Properties predicted by machine learning (not simulated directly)

[ML-DFT (r2SCAN)] Gd2GeB2O8 (Pbcn, No. 60): B_0 = 162 GPa
[ML-DFT (r2SCAN)] Y5RhAu9 (I4mm): free-carrier plasma frequency = 3.46 eV
[ML-r2SCAN+rVV10 with HSE06 band edges] Ti(0001)/NaTaO3(010) (orthorhombic perovskite type): electron Schottky barrier = 0.07 eV
[ML-DFT (r2SCAN)] Sr3CaZn4 (P4/mmm), neutral Zn vacancy, Zn-rich: energy of formation = 0.46 eV
[ML-r2SCAN+rVV10] CuBSe2 (I-42d), (102) surface: γ_surf = 0.55 J m⁻²
[ML-r2SCAN+rVV10] InScSe2 (R-3m, No. 166): free-carrier plasma frequency = 0.69 eV
[ML-r2SCAN+U] NiFe2ZrO6 (Pna21): estimated band-gap energy = 2.39 eV
[ML-DFT (r2SCAN)] Rb2SeO3 (10-14) surface (P321, No. 150): valence band maximum below the vacuum level = 4.78 eV